Estimated by a model fitted to DFT

{"compound": "c-In2O3", "system": "C_In-La_In complex", "method": "ML-predicted HSE06", "binding energy associated with C_In(+2) + La_In(+1) → C_In–La_In(+3) [eV]": 0.59}
{"compound": "monoclinic HfO2", "space_group": "P21/c", "system": "Ba on Hf's site next to P on Hf's site", "method": "ML-estimated HSE06", "defect-pair binding energy for Ba_Hf(-2) + P_Hf(+1) → Ba_Hf–P_Hf(-1) [eV]": 1.6}